Approximate values from a learned model for known or invented materials (not calculations)

Compound & Symmetry & Theory & Mean electron mass [m_e] \\
\hline
GaV₂O₅ & C2/c, no. 15 & ML-r2SCAN+U & 2.65 \\